Estimates for ideal, clean interfaces

Within surrogate r2SCAN+rVV10, cubic BaMoO3 (100) on trigonal CaI2 (0001) (remark: this method failed a lab check: work of separation) is found to have a work of separation W_sep of 0.48 J m-2.
β-W (100) on Ruddlesden-Popper Ba2ZrS4 (001) was studied in surrogate r2SCAN+rVV10 (remark: this method failed a lab check: work of separation), where its work of separation W_sep equals 2.06 J m-2.
I4/mcm CuAl2(101) on P4/mmm TaRu(101) was studied in surrogate r2SCAN+rVV10, where its work of separation W_sep equals 3.81 J m-2.
orthorhombic NiGe (101) on monoclinic LuTaO4 (010) was studied in surrogate r2SCAN+rVV10 (remark: this method failed a lab check: work of separation), where its work of separation W_sep equals 0.9 J m-2.
Within surrogate r2SCAN+rVV10, bcc Ra (110) on tetragonal ZrO2 (001) (remark: this method failed a lab check: work of separation) is found to have a work of separation W_sep of 0.94 J m-2.
cubic Nb3Sn (110) on monoclinic LuNbO4 (010) was studied in surrogate r2SCAN+rVV10 (remark: this method failed a lab check: work of separation), where its work of separation W_sep equals 1.6 J m-2.
Within surrogate r2SCAN+rVV10, monoclinic BiSe2 (10-1) on tetragonal Bi2O2Te (101) is found to have a work of separation W_sep of 0.69 J m-2.
L10 MnPt (110) on tetragonal BaTiO3 (110) was studied in surrogate r2SCAN+rVV10 (remark: this method failed a lab check: work of separation), where its work of separation W_sep equals 1.47 J m-2.
cubic HfPdSn (100) on tetragonal PbClF (001) was studied in surrogate r2SCAN+rVV10, where its work of separation W_sep equals 0.78 J m-2.
hexagonal Hf2S (10-10) on orthorhombic InI (001) was studied in surrogate r2SCAN+rVV10 (remark: this method failed a lab check: work of separation), where its work of separation W_sep equals 1.16 J m-2.
Fm-3m Ca(110) on P4132 Mo3Al2C(110) was studied in surrogate r2SCAN+rVV10, where its work of separation W_sep equals 2.52 J m-2.
Within surrogate r2SCAN+rVV10, cubic RuAl (100) on hexagonal WN (0001) is found to have a work of separation W_sep of 6.78 J m-2.
body-centered tetragonal In (001) on CsCl-type LiTl (110) was studied in surrogate r2SCAN+rVV10, where its work of separation W_sep equals 1.08 J m-2.
Within surrogate r2SCAN+rVV10, hexagonal Tm (10-10) on TaN (10-11) (P-62m) is found to have a work of separation W_sep of 3.76 J m-2.
Within surrogate r2SCAN+rVV10, Fm-3m YH2(111) on P63/mmc V2GaC(0001) is found to have a work of separation W_sep of 2.58 J m-2.
δ-NbN (100) on tetragonal BaNb4O6 (001) was studied in surrogate r2SCAN+rVV10, where its work of separation W_sep equals 1.28 J m-2.
Within surrogate r2SCAN+rVV10, tetragonal SrGa4 (103) on monoclinic TaAs2 (10-1) is found to have a work of separation W_sep of 1.34 J m-2.
rhombohedral KDyS2 (0001) on zircon-type YVO4 (100) was studied in surrogate r2SCAN+rVV10, where its work of separation W_sep equals 0.32 J m-2.
Within surrogate r2SCAN+rVV10, R-3m NaYS2(10-14) on Pnma LaScO3(001) is found to have a work of separation W_sep of 1 J m-2.
Within surrogate r2SCAN+rVV10, tetragonal TaAs (001) on hexagonal ZnO (11-20) (remark: this method failed a lab check: work of separation) is found to have a work of separation W_sep of 2.83 J m-2.
Within surrogate r2SCAN+rVV10, bcc Na (110) on orthorhombic Si2N2O (110) (remark: this method failed a lab check: work of separation) is found to have a work of separation W_sep of 1.52 J m-2.
Within surrogate r2SCAN+rVV10, rhombohedral LiPb (10-11) on TaN (10-10) (P-6m2) is found to have a work of separation W_sep of 1.51 J m-2.
Within surrogate r2SCAN+rVV10, Pm-3m PaIr3(100) on F-43m GaAs(110) (remark: this method failed a lab check: work of separation) is found to have a work of separation W_sep of 3.43 J m-2.
P4/mmm MnIr(110) on I-43d Y2C3(100) was studied in surrogate r2SCAN+rVV10, where its work of separation W_sep equals 2.86 J m-2.